Machine-learning estimates, not calculations

ML-r2SCAN gives Mn_C + V_C complex [0] in SiC (P63mc) (4H) a migration enthalpy of 4.62 eV. ML-HSE06 gives the H interstitial as a nearest neighbour of P at a site normally held by In in c-In2O3 a charge-neutral pair binding energy of 1.13 eV. surrogate HSE06 predicts that Na at an interstitial site as a nearest neighbour of the Zn_Mg substitutional defect in rock-salt MgO (remark: shallow levels aren't counted) has an energy of the +1/0 transition above the valence band top of 5.74 eV. ML-estimated HSE06 gives substitutional Mg on the Cd site adjacent to the P_Te substitutional defect in zinc-blende CdTe a binding energy (positive if they attract) (between neutral defects) of 0.2 eV. ML-HSE06 gives the Al_La-Ga_La complex in hexagonal La2O3 (remark: shallow levels aren't counted) a thermodynamic charge transition level (0/-2) from the valence band of 4.35 eV. ML-estimated HSE06 gives a Be_Ca substitution paired with tungsten on the calcium site in CaF2 (Fm-3m) (remark: shallow levels aren't counted) a ε(+2/+1) − E_V of 5.34 eV. ML-estimated HSE06 gives a nearest-neighbor pair of a Fe_i interstitial and a N_O substitution in baddeleyite (ZrO2) a pair binding energy at total charge +2 of 1.56 eV. ML-r2SCAN predicts that interstitial Co atoms in the +3 charge state in rutile GeO2 has a kinetic barrier to long-range diffusion of 2.21 eV.